Properties predicted by machine learning for possibly hypothetical materials (not first-principles results):

[ML-r²SCAN] Sr2Rh3PtGe4 in P-4m2: formation energy = -0.8 eV per atom
[ML-r2SCAN+rVV10] Ag2BF9MnSe in Pnma: formation energy = -2.2 eV per atom
[ML-r²SCAN] BiCaPd2Sn in P4/nmm: formation energy = -0.6 eV per atom
[ML-LDA] Co22CuP6 in Cmmm: formation energy = -0.3 eV per atom